Estimates for ideal, clean interfaces

RuAl(110) on WO2(111) (tugarinovite structure); estimated r2SCAN+rVV10 (remark: this method has passed no lab check, and failed one on pairs that react); work of separation: 2.29 J/m²
Fm-3m ScSb(100) on P-6m2 WN(10-10); estimated r2SCAN+rVV10; work of separation: 1 J/m²
rhombohedral Ti<sub>5</sub>Al<sub>2</sub>C<sub>3</sub>(0001) grown on AlB2-type ThNi<sub>2</sub>(0001); estimated r2SCAN+rVV10; work of separation: 4.7 J/m²
orthorhombic ScSi(010) grown on chalcopyrite MgGeAs<sub>2</sub>(100); estimated r2SCAN+rVV10 (remark: this method failed a lab check: work of separation); work of separation: 1.79 J/m²
WC-type ZrTe(11-20) grown on orthorhombic perovskite NaMgF<sub>3</sub>(010); estimated r2SCAN+rVV10 (remark: this method failed a lab check: work of separation); work of separation: 0.64 J/m²
cubic ZrIr<sub>3</sub>(100) grown on orthorhombic Cr<sub>3</sub>C<sub>2</sub>(001); estimated r2SCAN+rVV10; work of separation: 6.21 J/m²
body-centered tetragonal In(001) grown on orthorhombic FeAl<sub>6</sub>(100); estimated r2SCAN+rVV10; work of separation: 1.31 J/m²
tetragonal FeNi(001) grown on rhombohedral AlF<sub>3</sub>(01-12); estimated r2SCAN+rVV10 (remark: this method failed a lab check: work of separation); work of separation: 0.7 J/m²
Im-3m V(110) on Ibam Ba2ZnSb2(110); estimated r2SCAN+rVV10 (remark: this method failed a lab check: work of separation); work of separation: 1.28 J/m²
hexagonal Mo<sub>2</sub>GaC(0001) grown on bcc Na(111); estimated r2SCAN+rVV10; work of separation: 1.44 J/m²
fcc Cu(110) grown on rock-salt InTe(111); estimated r2SCAN+rVV10; work of separation: 1.64 J/m²
monoclinic NbTe<sub>2</sub>(10-1) grown on orthorhombic Ni<sub>2</sub>Ge(100); estimated r2SCAN+rVV10; work of separation: 1.15 J/m²
film of Ir(111) on Ta<sub>2</sub>Si(101); estimated r2SCAN+rVV10 (remark: this method has passed no lab check, and failed one on pairs that react); work of separation: 5.07 J/m²
zinc-blende ZnTe(111)A grown on cubic BaF<sub>2</sub>(111); estimated r2SCAN+rVV10; work of separation: 0.56 J/m²
B2 HoMg(110) grown on B2 TiRe(111); estimated r2SCAN+rVV10; work of separation: 3.44 J/m²
β′-NbRu(101) grown on tetragonal HfH<sub>2</sub>(112); estimated r2SCAN+rVV10; work of separation: 3.03 J/m²